At the ML-DD-RSH-CAM level, I on Se's site in Cs2PaGaCuSiSe7 (P1) (remark: further charges may be stable) shows a trap level Et − Ev (+/0) of 2.09 eV. According to ML-r2SCAN with HSE06 band edges, a hydrogen interstitial (H_{i}) in Bi4V2O11 (P-1) (remark: further charges may be stable) has a trap level Et − Ev (+/0) of 2.33 eV.